- orthorhombic Ni₃Au₃Ga₂ (Pmmm): ML-r2SCAN spin-orbit-corrected cohesive energy E_coh 3.91 eV atom⁻¹
- Fe2PtGa3 (P4/mmm): ML-r2SCAN spin-orbit-corrected cohesive energy E_coh 3.95 eV atom⁻¹
- orthorhombic MnCu₂Sn₃ (Cmmm): ML-r2SCAN spin-orbit-corrected cohesive energy E_coh 3.33 eV atom⁻¹
- tetragonal ScCa₄La (P4/mmm): ML-r2SCAN spin-orbit-corrected cohesive energy E_coh 2.62 eV atom⁻¹
- Hf3VCa8 (C2/m): ML-r²SCAN+rVV10 spin-orbit-corrected cohesive energy E_coh 3.28 eV atom⁻¹
- orthorhombic PbNi₃V₂O₈Cl₂ (Ibam): ML-r2SCAN spin-orbit-corrected cohesive energy E_coh 4.90 eV atom⁻¹
- tetragonal Ag₄SbSe (P4/mmm): ML-r2SCAN spin-orbit-corrected cohesive energy E_coh 2.73 eV atom⁻¹
- orthorhombic MgIrZn (Imma): ML-r2SCAN spin-orbit-corrected cohesive energy E_coh 3.57 eV atom⁻¹
- tetragonal ScPt₅Al₂ (I4/mmm): ML-r2SCAN spin-orbit-corrected cohesive energy E_coh 5.71 eV atom⁻¹
- monoclinic Au₈ZnSn₂ (C2/m): ML-r2SCAN spin-orbit-corrected cohesive energy E_coh 3.31 eV atom⁻¹
- tetragonal Al₂CuPd₃Pt₃ (P4/mmm): ML-r2SCAN spin-orbit-corrected cohesive energy E_coh 4.96 eV atom⁻¹
- Cs3SbO4 (Pnma): ML-r²SCAN+rVV10 spin-orbit-corrected cohesive energy E_coh 3.82 eV atom⁻¹